Rough figures, taken from calculations and perturbed at random

formula & space group & case & method & remark & result \\
\hline
zinc-blende GaP & - & Ru(i), q = +2 & approximate HSE06 & At the highest saddle the closed shell isn't the lowest electronic state; If the spin changes on the way, to 2 unpaired electrons, the barrier in r2SCAN in the smaller cell could be as low as 1.57 eV & migration barrier (in all three dimensions) 2.03 eV \\
Sc2O3 & - & Cl on the O site paired with a O vacancy carrying total charge +3, bixbyite & approximate r2SCAN & - & diffusion barrier (in all three dimensions) 1.79 eV \\
Ge & Fd-3m & migration of interstitial In, diamond-cubic, charge +1 & approximate r2SCAN & - & activation energy for migration (in all three dimensions) 1.13 eV \\
SiC & - & interstitially diffusing Al with charge +3, 4H & approximate r2SCAN & - & migration barrier (within the (0 0 1) plane) 2.1 eV \\